Estimates for ideal, clean interfaces

1. tetragonal Ba₂Nb₅O₉ (001) deposited on cubic NbRuSb (110): ML-estimated r²SCAN+rVV10 (remark: this method failed a lab check: work of separation) separation work 1.52 J/m^2
2. P21/c Co2Al9(001) on I4/mmm PbF4(001): ML-estimated r²SCAN+rVV10 (remark: this method failed a lab check: work of separation) separation work 7.53 J/m^2
3. VB (111) with a CoAl (110) overlayer: ML-estimated r²SCAN+rVV10 (remark: this method has passed no lab check, and failed one on pairs that react) ideal work of separation (W_sep) 4.55 J/m^2
4. cubic Laves phase MgCu₂ (110) deposited on tetragonal PbTiO₃ (100): ML-estimated r²SCAN+rVV10 (remark: this method failed a lab check: work of separation) separation work 1.77 J/m^2
5. monoclinic As₂Te₃ (001) deposited on hexagonal LaSeF (0001): ML-estimated r²SCAN+rVV10 separation work 0.52 J/m^2
6. hexagonal WSe₂ (0001) deposited on 1:2 ordered perovskite Ba₃MgNb₂O₉ (011̄1): ML-estimated r²SCAN+rVV10 separation work 0.53 J/m^2
7. cubic K₂Se (110) deposited on cubic antiperovskite Ca₃PN (110): ML-estimated r²SCAN+rVV10 separation work 0.55 J/m^2
8. cubic ScPd₃ (111) deposited on cubic HgF₂ (100): ML-estimated r²SCAN+rVV10 (remark: this method failed a lab check: work of separation) separation work 2.92 J/m^2
9. L12 NbRh₃ (110) deposited on tetragonal CuGaS₂ (110): ML-estimated r²SCAN+rVV10 (remark: this method failed a lab check: work of separation) separation work 2.98 J/m^2
10. cubic ScAl₃ (111) deposited on B2 TbZn (110): ML-estimated r²SCAN+rVV10 separation work 2.22 J/m^2
11. Al(111) on NbC(001) (rock salt structure): ML-estimated r²SCAN+rVV10 (remark: this method has passed no lab check, and failed one on pairs that react) ideal work of separation (W_sep) 1.75 J/m^2
12. P4/mmm CuAu(101) on Fm-3m Th(111): ML-estimated r²SCAN+rVV10 separation work 3.02 J/m^2
13. hexagonal PbI₂ (0001) deposited on tetragonal Sr₃Ti₂O₇ (001): ML-estimated r²SCAN+rVV10 separation work 0.25 J/m^2
14. hcp Er (101̄1) deposited on rhombohedral HgIn (101̄4): ML-estimated r²SCAN+rVV10 separation work 2.5 J/m^2
15. hexagonal Zr₅Ge₃ (101̄0) deposited on 3C-Ag (100): ML-estimated r²SCAN+rVV10 separation work 2.6 J/m^2
16. TaB (111) with a Nb (110) overlayer: ML-estimated r²SCAN+rVV10 (remark: this method has passed no lab check, and failed one on pairs that react) ideal work of separation (W_sep) 4.76 J/m^2
17. MgCu2-type ScNi₂ (110) deposited on β-Li₃Sb (110): ML-estimated r²SCAN+rVV10 (remark: this method failed a lab check: work of separation) separation work 2.19 J/m^2
18. face-centered cubic Pt (111) deposited on cubic MgAg (111): ML-estimated r²SCAN+rVV10 separation work 3.18 J/m^2
19. cubic NbC (100) deposited on hexagonal PdTe (0001): ML-estimated r²SCAN+rVV10 separation work 1.92 J/m^2
20. Pm-3m TmTl(110) on Fm-3m Na2O(110): ML-estimated r²SCAN+rVV10 (remark: this method failed a lab check: work of separation) separation work 1.94 J/m^2
21. R-3m Ti5Al2C3(0001) on Pm-3m ScPt(110): ML-estimated r²SCAN+rVV10 separation work 3.42 J/m^2
22. β-BeO₂H₂ (011) deposited on tetragonal Ba₃TiS₅ (001): ML-estimated r²SCAN+rVV10 separation work 0.8 J/m^2
23. P63/mmc Ti2GaN(0001) on P21/c NdPO4(010): ML-estimated r²SCAN+rVV10 (remark: this method failed a lab check: work of separation) separation work 1.68 J/m^2
24. hexagonal V₂AlC (0001) deposited on monoclinic MgWO₄ (110): ML-estimated r²SCAN+rVV10 (remark: this method failed a lab check: work of separation) separation work 2.25 J/m^2